Values estimated by a neural network for real and hypothetical materials (not simulated directly).

We ran ML-r2SCAN with HSE06 band edges on Sb on Ge's site in TaNbIr2Ge2 in Pm (in the growth that favours it most) (remark: further charges may be stable) and found that its formation energy with the Fermi level at midgap is -0.2 eV. When a film of ZnF2(110) (P4_2/mnm) on ZrSiO4(100) (I4_1/amd) is calculated with ML-r2SCAN+rVV10 with HSE06 band edges, the VBO (film relative to the substrate) is -0.5 eV. When TiVCu4In2 in P4/mmm, tetragonal is calculated with ML-r²SCAN, the predicted energy gap is 0.0 eV. When NaCuBiBS4 in R-3m, rhombohedral is calculated with ML-r²SCAN (remark: without LO-TO splitting), the highest phonon wavenumber at q = 0 (without LO–TO splitting) is 839 cm^-1. When Zr0.61Ge0.21Pb0.18O1.82 glass is calculated with ML-r2SCAN+rVV10 (remark: a learned potential made the glass), the E_form is -2.9 eV/atom. When LiAgPdF5 in C2/c, monoclinic is calculated with ML-r²SCAN, the electron band mass is 4 m0. When the (001) surface of Mn4AuZnN2 in Amm2 is calculated with ML-RPBE, the RPBE adsorption energy of OH is -0.2 eV. We ran ML-HSE06 on TeS2O8 in C2/m, monoclinic and found that its predicted energy gap is 3.0 eV.